{"compound": "TiNbGa6", "space_group": "P4/mmm", "method": "ML-DFT (r2SCAN)", "ε2 at 1 eV excluding the intraband (Drude) term": 18.1}
{"compound": "AlPt₃Ir₄", "space_group": "I4/mmm, no. 139", "method": "ML-DFT (r2SCAN)", "ε2 at 1 eV excluding the intraband (Drude) term": 73}
{"compound": "Hf₄MgPd₅", "space_group": "P4/mmm, no. 123", "method": "ML-DFT (r2SCAN)", "ε2 at 1 eV excluding the intraband (Drude) term": 24.3}
{"compound": "V3GaO2", "space_group": "P63/mmc", "method": "ML-DFT (r2SCAN)", "maximum plasma frequency [eV]": 2.11}